A fitted model's guesses for real and hypothetical materials:

Compound  Space group  System  Theory  Remark  Result
β-Al0.25In0.25Ga1.5O3/β-Ga1.75In0.25O3 (substrate: β-Al0.25Ga1.75O3(010))  -  -  an ML model of a dielectric-dependent hybrid with spin–orbit coupling  this method failed a lab check  band offset VBM(β-Al0.25In0.25Ga1.5O3) − VBM(β-In0.25Ga1.75O3) 0.05 eV
Ti7SiN8  Fm-3m  -  ML-PBEsol  -  bulk modulus B 296 GPa
ordered Hf0.5Ti0.5Ta7  #65  -  ML-r2SCAN  -  E_form 0.05 eV per atom
Hg5Se  #156  -  ML-r2SCAN+rVV10  -  shear modulus 6.1 GPa
LiCaYMoO6(0001) surface  #146  -  ML-r2SCAN  -  surface energy 0.66 J/m2
platinum in titanium at 650 K  -  -  ML-r2SCAN  -  free energy of grain boundary segregation -0.42 eV
bismite-structured Bi2O3(010)–Al(111) interface  -  -  ML-r2SCAN+rVV10 with HSE06 band edges  -  barrier height Φ_Bn 0.93 eV
SrTiO3/SrSn0.75Hf0.25O3 (substrate: CaTiO3(001))  -  -  an ML model of a dielectric-dependent hybrid with spin–orbit coupling  this method failed a lab check  band offset CBM(SrHf0.25Sn0.75O3) − CBM(SrTiO3) 1.37 eV
zircon-structured YVO4(110)–Sb(0001) interface  -  -  ML-r2SCAN+rVV10  this method failed a lab check  work of interfacial separation per unit area 0.26 J/m2
Ru3RhZn4  Pmmm  -  ML-r2SCAN  -  E_form -0.11 eV per atom
CaFe3O6  #71  -  ML-HSE06  -  estimated band gap 0.16 eV
a-La0.67Hf0.33OxNy (N/(N+O) = 0.5)  -  -  ML-r2SCAN+rVV10  a learned potential made the glass  formation energy relative to the pure elements -2.61 eV per atom
Li5AlS4  #11  point defect Cu_S  ML-HSE06  further charges may be stable  (0/-1) level relative to the valence band maximum 3.10 eV
1L-α-In2Se3 (octahedral In down)/Ta2Se  -  -  ML-r2SCAN+rVV10 with HSE06 band edges  this method failed a lab check  barrier height Φ_Bn -0.44 eV
C24H37AuCl4O10  P-1  -  ML-r2SCAN  without LO-TO splitting  top zone-centre optical mode 3309 cm^-1
a-S67Sb25Te8  -  -  ML-r2SCAN+D3  a learned potential made the glass  energy of formation (E_form) -0.08 eV per atom
Sr3Ge4O  #189  -  ML-PBEsol  -  bulk resistivity at room temperature 60 μΩ cm
In2LiCrCl6  #164  -  ML-r2SCAN+U+rVV10  -  average electron effective mass 4.2 mₑ
Be3Ni3Sn6N7  #1  -  ML-r2SCAN  -  bulk resistivity at room temperature 46.3 μΩ cm
Sn0.84375Si0.15625/Hg0.0625Zn0.9375S0.4375Se0.375Te0.1875 (substrate: Ge(110))  -  -  ML-HSE06 with spin–orbit coupling  this method failed a lab check  band offset CBM(Hg0.0625Zn0.9375S0.4375Se0.375Te0.1875) − CBM(Si0.15625Sn0.84375) 0.26 eV
BaCaMgGe2O7(01-13) surface  #156  -  an ML model of the study of adsorption in HSE06 (starting from r2SCAN's structures)  -  OH adsorption energy (HSE06) 1.02 eV
Na2Al2O(BO3)2(10-10) surface  #163  from the bulk band edges  ML-HSE06  -  ionisation energy 7.66 eV
Ba8In8P19  Cm  -  ML-r2SCAN+rVV10  -  shear modulus 27.5 GPa
TiNi2Ga on GaAs(001)  -  -  ML-r2SCAN  -  interfacial energy γ 0.84 J/m2